Surrogate-model predictions

With ML-predicted r2SCAN, we obtain for interstitial Zn, q = 0 in ZrSiO4 (zircon-type) an energy barrier for diffusion (excluding formation) of 0.33 eV.
With surrogate r2SCAN, we obtain for N_O + V_O complex [-1] in ZrO2 (P42/nmc) (tetragonal) an activation energy for migration of 2.3 eV.
With ML-predicted r2SCAN, we obtain for Mn on Si moving with a neighbouring V_Si carrying total charge -1 in SiC (F-43m) (3C) a diffusion barrier of 4.29 eV.